Estimates, from a fitted model

Columns: ML-estimated volume per atom [Å³]; ML-estimated thermal conductivity [W/(m K)]; ML-estimated Debye θ [K]
H8SeSN4O4 = 10.00 0.90 279
Na3Nd3Pd3PbO10 = 14.16 2.05 364
TiMn4SiCl2O7 (space group P2_1/m) = 13.69 1.88 430
Sr2Mo3H2Br2O17 = 14.00 1.28 292
YCu2Se3 = 21.4 1.32 219
Ba4Cd2P5Pt3 = 24.3 6.3 229
CrPIr = 13.37 7.1 363
Al3.8Ga0.2C3 (space group R-3m) = 11.52 13.1 769